About these data: all values are estimated by a machine-learned model of the named method and are neither calculated nor measured. Some random noise has been added.

System: a defect pair in Si2N2O (Cmc21) with the B interstitial next to Co at an interstitial site; functional: estimated HSE06; complex binding energy (sum of the two neutral formation energies minus that of the neutral pair): 3.4 eV.
Applied to Te occupying one S site in the first coordination shell of a single W adatom in monolayer MoS2 (remark: all defects neutral), estimated HSE06 gives the defect-pair binding energy as about -1.6 eV.
What does estimated HSE06 give for the pairwise binding energy of the Hf-on-Ce substitution immediately neighbouring the Te_O substitutional defect in CeO2 (remark: all defects neutral)? 0.86 eV.
The binding energy (cost of moving the two defects far apart, all species neutral) that estimated HSE06 assigns to the P-on-O substitution and a single Pd interstitial in adjacent positions in the bixbyite Sc2O3 lattice is about 4.34 eV.
The defect binding energy (pair and separate parts all uncharged, positive means bound) for the C-on-Zn substitution adjacent to the O_Se substitutional defect in ZnSe (F-43m), according to estimated HSE06, is about 1.3 eV.
For reference, the estimated HSE06 neutral complex binding energy for a single Hf interstitial adjacent to one C atom in place of a host Si atom in orthorhombic Si2N2O is 3.4 eV.
Note that the estimated HSE06 neutral-pair binding energy for Fe at a site normally held by In and the B-on-In substitution on neighbouring sites in In0.5Ga0.5As, with In and Ga in alternate (001) planes (the real alloy is mostly random) is about -0.1 eV.
In estimated HSE06, the complex binding energy (sum of the two neutral formation energies minus that of the neutral pair) associated with the C interstitial immediately neighbouring a single Ni interstitial in ZnO (P63mc) is 3.07 eV.
The estimated HSE06 value of the pair binding energy for one B atom in place of a host Zn atom and the Zn monovacancy side by side in crystalline InGaZnO4, with Ga and Zn ordered in rows (remark: all defects neutral) is 2.73 eV.
Estimated HSE06 | the Hf vacancy as a nearest neighbour of As substituting for Zr in HfZrO4 | complex binding energy (sum of the two neutral formation energies minus that of the neutral pair) | 4.1 eV
For the In vacancy as a nearest neighbour of the S_O substitutional defect in In2O3 (Ia-3), we find the estimated HSE06 binding energy (neutral pair relative to its separate neutral parts, positive if bound) to be 3.47 eV.
We consider the first-neighbour pair formed by an interstitial Zr atom and one F atom in place of a host Te atom in zinc-blende ZnTe, for which the estimated HSE06 pair binding energy (energy of the isolated neutral defects minus that of the neutral pair) is 1.0 eV.
Estimated HSE06 | one Mn atom in an interstitial position as a nearest neighbour of a single As atom replacing O in orthorhombic Si2N2O | pair binding energy (energy of the isolated neutral defects minus that of the neutral pair) | about 4.6 eV
This section concerns vanadium at an interstitial site and a single Fe interstitial in adjacent positions in the SnO2 (P42/mnm) lattice (remark: all defects neutral), whose defect-pair binding energy in estimated HSE06 is -0.2 eV.
The table lists the estimated HSE06 neutral-pair binding energy for one Bi atom in place of a host S atom next to Ga at a site normally held by Zn in ZnS as 3.3 eV.
The predicted binding energy (cost of moving the two defects far apart, all species neutral) for the Au adatom in the first coordination shell of the Al_Mo substitutional defect in monolayer MoS2, using estimated HSE06, is about 1.2 eV.
For the first-neighbour pair formed by substitutional Mg on the W site and the C-on-Se substitution in monolayer WSe2, the binding energy (drop in energy from two distant neutral defects to one neutral pair) expected from estimated HSE06 is 0.9 eV.
